Surrogate-model predictions for materials that may not exist.

According to ML-r2SCAN, the dilute limit of La doping in Fe in P6$_3$/mmc has an enthalpy of solution from the pure element of 3.41 eV. At the ML-r2SCAN level, the dilute limit of Mo doping in fcc Al shows an enthalpy of solution from the pure element of -0.88 eV.